Surrogate-model predictions

crystal, symmetry, system, functional, remark, result
α-quartz SiO2, -, Cu_i–Ge_Si, ML-HSE06, shallow levels aren't counted, (2+/+) defect level above the top of the valence band 1.32 eV
4H-SiC, P63mc, interstitial C next to interstitial K, ML-predicted HSE06, shallow levels aren't counted, (3+/2+) defect level above the top of the valence band 0.28 eV
α-Al2O3, R-3c, H_i–Be_Al, estimated HSE06, -, association energy for Be_Al⁺ + H_i⁺ ⇌ (Be_Al-H_i)²⁺ (positive if bound) 0.38 eV
zinc blende AlAs, -, "interstitial Sn (Sn_i) diffusion, charge state +4", ML-estimated HSE06, -, migration barrier 2.17 eV